Output of a DFT surrogate for real and hypothetical materials:

According to ML-r2SCAN+rVV10 with HSE06 band edges, cubic TiNiSn (110) deposited on cubic CsPbF₃ (100) has a VBO (TiNiSn relative to CsPbF₃) of 1.05 eV.
According to ML-HSE06+SOC, the In₀.₃₁₂₅Ga₀.₆₈₇₅As₀.₄₃₇₅P₀.₅₆₂₅/Al₀.₂₅Ga₀.₇₅As₀.₈₇₅P₀.₁₂₅ heterojunction on a (001) GaAs substrate (remark: this method failed a lab check) has a CBO (Al₀.₂₅Ga₀.₇₅As₀.₈₇₅P₀.₁₂₅ relative to In₀.₃₁₂₅Ga₀.₆₈₇₅As₀.₄₃₇₅P₀.₅₆₂₅) of 0.22 eV.
At the ML-DFT-r2SCAN level, the (0001) surface of LaThB4C2 [R-3m] shows a surface energy of 1.47 J m⁻².
According to ML-DFT-r2SCAN, ZrO₂ with a crystalline AuGa overlayer (remark: a learned potential made the glass; this method failed a lab check) has an eWF of 4.11 eV.
According to ML-DFT-r2SCAN, Zn₃RhZr₃Ge₂ [P4mm] has an intraband plasma frequency of 2.75 eV.
According to ML-DFT-HSE06, a Mg-on-Mn antisite in MnMg₂LiN₄ [Pmn2₁] (remark: further charges may be stable) has a donor level (0/+1) above E_v of 1.02 eV.
At the ML-DFT-r2SCAN level, ZnDyPO [R-3m] (remark: without LO-TO splitting) shows a highest phonon wavenumber at q = 0 (without LO–TO splitting) of 475 cm-1.
At the ML-r2SCAN+rVV10 level, PtO2 [P-421m] shows a mean κ_lat at 300 K with no phonon–isotope scattering (r2SCAN phonon BTE) of 114 W/mK.
According to ML-r2SCAN+rVV10, rhombohedral Ti₅Al₂C₃ (0001)/orthorhombic Ba₂ZnSb₂ (010) (remark: this method failed a lab check) has an interfacial work of separation of 1.63 J m⁻².
According to ML-DFT-r2SCAN, Pd₂SnAg₃In₁₁La₃ [P4/mmm] has an intraband plasma frequency of 3.96 eV.
According to ML-DFT-r2SCAN, Zn₂Ag₄La₃ [C2/m] has a B_0 of 60 GPa.
According to ML-r2SCAN and r2SCAN+rVV10, LaAs₂ (lanthanum diarsenide) [Pc] has a static dielectric constant ε_0 of 24.5.
At the ML-r2SCAN+U level, Li5MnO4 [Fmm2] shows a formation energy of -2.08 eV atom⁻¹.
According to ML-r2SCAN+rVV10, single-layer TiS₃/In (001) has an energy per unit area to separate the interface into unrelaxed slabs of 0.47 J m⁻².
At the ML-DFT-r2SCAN level, the Ta₂Zr₃Ti₂ZnO₁₆ (20-3) surface [P-1] shows a valence band maximum below the vacuum level of 7.35 eV.
At the ML-DFT-r2SCAN level, amorphous Ge37Ga27Si29Te7 (remark: a learned potential made the glass) shows a static k value of 19.2.
At the ML-r2SCAN+rVV10 level, Sb (0001)/polar orthorhombic hafnia-structured ZrO₂ (110) (remark: this method failed a lab check) shows an interfacial work of separation of 0.52 J m⁻².
According to ML-DFT-HSE06, an In atom occupying a Mn lattice site in Zn₂MnO₃ [Imm2] (remark: further charges may be stable) has a donor level (0/+1) above E_v of 2.00 eV.
According to ML-DFT-r2SCAN, a neutral N monovacancy in VN (vanadium nitride) [R-3m] (N-rich) has a formation energy of 2.26 eV.
According to ML-DFT-r2SCAN, CdMgHf₄Se₄ [R-3m] has an intraband plasma frequency of 2.48 eV.
According to ML-r2SCAN with HSE06's shift, amorphous GaTeSe (atomic ratio Ga:Te:Se = 18:57:25) (remark: a learned potential made the glass; this method failed a lab check) has an estimated optical band gap E_g from the Tauc plot of 0.70 eV.
At the ML-r2SCAN with HSE06's shift level, amorphous Si–Al–O–N (32.7 at.% Si, 3.6 at.% Al, 49 at.% O and 14.6 at.% N) (remark: a learned potential made the glass; this method failed a lab check) shows an estimated optical band gap E_g from the Tauc plot of 5.82 eV.
According to ML-r2SCAN+rVV10 with HSE06 band edges, R-3m B13C2(01-15) on Pnma YScO3(001) (remark: this method failed a lab check) has an n-type Schottky barrier height of 2.67 eV.
At the ML-DFT-PBEsol level, Mn₂Rb₂Sb₂Cl [R-3m] shows a formation energy of -0.51 eV atom⁻¹.
According to ML-r2SCAN+rVV10 with HSE06 band edges, tetragonal Cs₂HgO₂ (001) deposited on hexagonal LiO (10-12), fit 3 has a VBO (Cs₂HgO₂ relative to LiO) of 0.92 eV.
At the ML-DFT-r2SCAN level, the WAg₂CaS₄ (21-1) surface [P-1] (from the bulk band edges) shows a valence band maximum below the vacuum level of 4.91 eV.
According to ML-r2SCAN+rVV10, bilayer Nb3SnS6 (remark: this method failed a lab check) has a work of adhesion of 0.383 J m⁻².
At the ML-r2SCAN+U and HSE06 level, LaHgFeSnO6 [P-1] shows a static dielectric constant ε_0 of 22.5.
According to ML-DFT-HSE06, CdRb₄SeS₂ [P-1] has a formation energy of -1.07 eV atom⁻¹.
According to ML-r2SCAN+rVV10, rhombohedral InBO₃ (10-11)/kesterite-type Cu₂ZnSnS₄ (100) (remark: this method failed a lab check) has an interfacial work of separation of 0.76 J m⁻².
According to ML-r2SCAN+rVV10, MnCdSe₂ [R3m] has an electron band mass of 0.190 m₀.
According to ML-DFT-HSE06, AlLaTeO₆ [P312] has an estimated bandgap of 5.54 eV.